compound & symmetry & case & functional & remark & result \\
\hline
Be$_2$Lu$_3$Ge$_3$ & C2/m & - & ML-DFT (r2SCAN) & - & bulk modulus B$_0$ 93 GPa \\
HfS$_2$ & P$\bar{3}$m1 & Hf self-interstitial, at the allowed chemical potentials that minimize its formation energy & ML-r2SCAN+rVV10 with HSE06 band edges & further charges may be stable & formation energy with the Fermi level at midgap -1.5 eV \\
KSbTe$_2$ & R$\bar{3}$m & - & ML-DFT (r2SCAN) & - & bulk modulus B$_0$ 28 GPa \\
amorphous Mg$_{0.57}$Al$_{0.37}$Ti$_{0.06}$O$_{1.245}$ & - & - & ML-DFT (r2SCAN) & a learned potential made the glass & E$_{form}$ -3.0 eV/atom \\
amorphous Na$_{0.72}$Sc$_{0.28}$O$_{0.78}$ & - & - & ML-r2SCAN+rVV10 & a learned potential made the glass & Young's modulus E 51 GPa \\
Nb$_3$Ba/amorphous zirconia gate stack & - & - & ML-DFT (r2SCAN) & a learned potential made the glass; this method failed a lab check & effective work function of the metal on the dielectric 3.6 eV \\
Sc$_2$CaS$_4$ & Pnma & Li on the Ca site & ML-DD-RSH-CAM & further charges may be stable & (0/-) CTL above the VBM 0.1 eV \\
trimolybdenum silicide/CdZnTe$_2$(110) & - & - & ML-DFT (r2SCAN) & - & areal energy density of the interface 1.7 J/m² \\